These calculated values have been blurred a little, so none is exact

ZrO₂ (No. 14), Ag interstitial migration, monoclinic, charge state +1 by approximate HSE06 → migration energy (E_m) for three-dimensional transport 2.69 eV